Estimated by a model fitted to DFT

When Fe on Al's site next to Ge on Al's site in α-Al2O3 in R-3c is calculated with surrogate HSE06 hybrid DFT, the binding energy (positive if they attract) (Fe_Al(-1) + Ge_Al(-1) → Fe_Al–Ge_Al(-2)) is -0.19 eV.
When Ag_Si-O_i in Si is calculated with ML-HSE06 hybrid DFT, the binding energy (positive if they attract) (Ag_Si(+1) + O_i(0) → Ag_Si–O_i(+1)) is 0.64 eV.
When Al_C-P_Si in 4H-SiC is calculated with ML-estimated HSE06 hybrid DFT, the binding energy (positive if they attract) (Al_C(0) + P_Si(+1) → Al_C–P_Si(+1)) is 0.94 eV.
We ran surrogate HSE06 hybrid DFT on Cl_O-Y_Be in wurtzite BeO and found that its binding energy (positive if they attract) (Fermi level at mid-gap) is -0.25 eV.
When Sr_Ga-Li_i in β-Ga2O3 is calculated with surrogate HSE06 hybrid DFT, the binding energy (positive if they attract) (Fermi level at mid-gap) is 0.6 eV.
When Li on Zr's site next to Si on Hf's site in HfZrO4 in Pc (an ordered alloy) is calculated with ML-estimated HSE06 hybrid DFT, the binding energy (positive if they attract) (Li_Zr(0) + Si_Hf(+1) → Li_Zr–Si_Hf(+1)) is 1.07 eV.
We ran ML-predicted HSE06 hybrid DFT on Si_Hf-Mn_i in ferroelectric orthorhombic HfO2 and found that its binding energy (positive if they attract) (Si_Hf(-1) + Mn_i(-1) → Si_Hf–Mn_i(-2)) is 1.05 eV.
When Br_O-Ga_O in hafnon (HfSiO4) is calculated with ML-predicted HSE06 hybrid DFT, the binding energy (positive if they attract) (Br_O(+1) + Ga_O(+3) → Br_O–Ga_O(+4)) is -0.26 eV.
We ran estimated HSE06 hybrid DFT on C_P-Ti_In in indium phosphide InP and found that its binding energy (positive if they attract) (between neutral defects) is 1.44 eV.
When C_O-Cd_Zn in zinc oxide ZnO is calculated with estimated HSE06 hybrid DFT, the binding energy (positive if they attract) (C_O(+1) + Cd_Zn(0) → C_O–Cd_Zn(+1)) is 0.69 eV.
When Cu_i-Na_i in hexagonal BN is calculated with surrogate HSE06 hybrid DFT, the binding energy (positive if they attract) (Cu_i(-1) + Na_i(+1) → Cu_i–Na_i(0)) is 2.19 eV.
When Ba_Si-H_i in alpha-quartz SiO2 in P3221 is calculated with estimated HSE06 hybrid DFT, the binding energy (positive if they attract) (Ba_Si(-2) + H_i(-1) → Ba_Si–H_i(-3)) is -0.89 eV.
When Sn_Ga-F_i in gallium nitride GaN is calculated with surrogate HSE06 hybrid DFT, the binding energy (positive if they attract) (Sn_Ga(+1) + F_i(-1) → Sn_Ga–F_i(0)) is 0.62 eV.
When Si on Mo's site next to Sr on Mo's site in 2H-MoS2 in P63/mmc is calculated with ML-HSE06 hybrid DFT, the binding energy (positive if they attract) (Si_Mo(0) + Sr_Mo(0) → Si_Mo–Sr_Mo(0)) is 1.32 eV.
We ran surrogate HSE06 hybrid DFT on Al_Si-Ta_Si in ZrSiO4 in I41/amd and found that its binding energy (positive if they attract) (Al_Si(-1) + Ta_Si(+1) → Al_Si–Ta_Si(0)) is 0.36 eV.
We ran surrogate HSE06 hybrid DFT on Nb_In-V_In in bixbyite In2O3 and found that its binding energy (positive if they attract) (Fermi level at mid-gap) is 0.97 eV.
When Be on Zr's site next to interstitial Cu in monoclinic ZrO2 in P21/c is calculated with surrogate HSE06 hybrid DFT, the binding energy (positive if they attract) (Be_Zr(-2) + Cu_i(+2) → Be_Zr–Cu_i(0)) is 2.29 eV.
When As_Si-Cu_Si in zinc blende Si0.5Ge0.5 (modeled as an ordered alloy) is calculated with estimated HSE06 hybrid DFT, the binding energy (positive if they attract) (As_Si(+1) + Cu_Si(-1) → As_Si–Cu_Si(0)) is 0.4 eV.
We ran ML-HSE06 hybrid DFT on Be on La's site next to interstitial Cr in hexagonal La2O3 in P-3m1 and found that its binding energy (positive if they attract) (Be_La(-1) + Cr_i(+3) → Be_La–Cr_i(+2)) is 1.86 eV.